Surrogate-model predictions

compound, system, theory, remark, result
4H-SiC, nearest-neighbor pair of a F interstitial and Ga on the C site, ML-estimated HSE06, -, energy gain upon Ga_C(-1) + F_i(+1) → Ga_C–F_i(0) 1.57 eV
monoclinic ZrO2, single Si atom replacing O paired with a single N atom replacing O at nearest-neighbour distance, surrogate HSE06, shallow levels aren't counted, transition level above valence band (+5/+3) 2.41 eV